ML-r²SCAN predicts that Ta2Nb3C (space group I4/mmm) has a cohesive energy of 7.39 eV/atom.
ML-r²SCAN gives Ca(AuO4)Co (space group C2/c) a cohesive energy of 4.52 eV/atom.